Machine-learning estimates for real and hypothetical materials:

amorphous SiO$_{2}$-Na$_{2}$O-TiO$_{2}$ (25 mol% TiO$_{2}$ and 19 mol% Na$_{2}$O, balance SiO$_{2}$) by ML-r²SCAN+rVV10 (remark: a learned potential made the glass) → material density 2.6 g/cc
orthorhombic RhY2Cl3F18 (#29) by ML-HSE06 → high-frequency relative permittivity 2.3
non-crystalline NbMgScON (23.4 at.% Nb, 11 at.% Mg, 1.1 at.% Sc, 51.7 at.% O and 12.9 at.% N) by ML-r²SCAN with HSE06's shift (remark: a learned potential made the glass; this method failed a lab check) → predicted Tauc band gap 3.6 eV
monoclinic CoAg3O(010) (#8) by ML-r2SCAN → γ_surf 0.9 J/m²
L12 VRh3 (100) on top of tetragonal Ba4Sb2O (001) by ML-r²SCAN+rVV10 with HSE06 band edges (remark: this method failed a lab check) → φ_Bn -0.1 eV
Ca2RhZn2 (C2/m) by ML-r2SCAN → shear modulus μ 21 GPa
β-AlGaO3/β-Al1.5In0.25Ga0.25O3 on β-AlIn0.25Ga0.75O3(010) by an ML model of a dielectric-dependent hybrid + spin-orbit coupling (remark: this method failed a lab check) → barrier height for holes going from β-AlGaO3 to β-Al1.5In0.25Ga0.25O3 0.2 eV
Pm-3m Ti3AlC(100) on I4/m Ba2CaWO6(001) by ML-r²SCAN+rVV10 with HSE06 band edges (remark: this method failed a lab check) → φ_Bn 0.5 eV
cubic BP (100) on orthorhombic CoAsS (010) by ML-r²SCAN+rVV10 (remark: this method failed a lab check) → work of separation per unit area 2.0 J/m²
Pb(001) on YF3(111) (β-YF3 structure) by ML-r²SCAN+rVV10 with HSE06 band edges → φ_Bn 4.0 eV
cubic ZnS (110)/monoclinic Zn3Mo2O9 (001) heterointerface by ML-r²SCAN+rVV10 with HSE06 band edges → barrier height for holes going from ZnS to Zn3Mo2O9 1.2 eV
triclinic ordered Ge0.3125Si0.6875(010) (#1) by ML-r2SCAN → γ_surf 1.5 J/m²
1T'-MoTe2 (001) on top of orthorhombic Ba2ZnSb2 (010) by ML-r²SCAN+rVV10 with HSE06 band edges (remark: this method failed a lab check) → φ_Bn 0.6 eV
amorphous Zr50Hf37Ca13 oxide by ML-r²SCAN+rVV10 (remark: a learned potential made the glass) → formation energy per atom -3.7 eV/atom
tetragonal ordered In0.4Al0.6 (#139) by ML-r2SCAN → electron-phonon resistivity at 300 K 6 μΩ-cm
ZrSiSe/single-layer WS2 by ML-r²SCAN+rVV10 with HSE06 band edges (remark: this method failed a lab check) → φ_Bn 1.2 eV